Surrogate-model predictions

When cubic Bi4Si3O12(110)/tetragonal AgTaF6(001) is calculated with estimated r²SCAN+rVV10, the interface separation energy is 0.6 J/m².

We ran estimated r²SCAN+rVV10 on cubic ZnSe(100)/cubic PbS(100) and found that its interface separation energy is 0.5 J/m².